Compound; Symmetry; Case; Theory; Remark; Result
Y3Ge5 on top of 4H-SiC(0001); -; -; ML-r2SCAN with HSE06 band edges; this method failed a lab check; E_c − E_F at the interface 1.18 eV
NH4Sb4F13; P21; -; ML-HSE; -; ε_inf 2.52
trigonal SiW2O6; P-3m1; -; ML-r2SCAN+rVV10; -; B_0 280 GPa
I41/amd Sn(100) on R-3m LaCuO2(01-12); -; -; ML-r2SCAN+rVV10 with HSE06 band edges; this method failed a lab check; E_c − E_F at the interface 1.55 eV
KNbO3/SrZr0.25Sn0.75O3 on Sr0.5Pb0.5Hf0.5Sn0.5O3(001); -; -; an ML model of a dielectric-dependent hybrid + SOC; this method failed a lab check; conduction band offset ΔE_c (positive if lower in the first layer) 1.75 eV
monoclinic NiBS; P2_1/c; temperature: 300; ML-r2SCAN+rVV10; -; r2SCAN-BTE orientationally averaged lattice thermal conductivity at room temperature in the isotopically pure limit 29.0 W/m-K
rhombohedral magnesium titanium trioxide (MgTiO3); R-3; N_O, under the most favorable growth conditions for the defect; ML-r2SCAN with HSE06 band edges; further charges may be stable; formation energy with the Fermi level at midgap 2.22 eV
rhombohedral Li3ScIn4; R-3m; (12-38) surface; ML-r²SCAN; -; surface energy 0.78 J/m^2
Ag3Sn on top of AlGaN2(0001); -; -; ML-r²SCAN; -; interface energy 1.33 J/m^2
cubic Nd15Ir2Pt5O3; Pm-3m; -; ML-r²SCAN; -; shear modulus G 32.1 GPa
orthorhombic Ba4LiAuO6; Cmcm; Au_i, under the most favorable growth conditions for the defect; ML-r2SCAN with HSE06 band edges; further charges may be stable; formation energy with the Fermi level at midgap 3.35 eV
trigonal Li25Cr3Fe2Cl40; P-3m1; -; ML-r2SCAN+U+rVV10; -; effective mass of a hole (m*_h) 6.3 m₀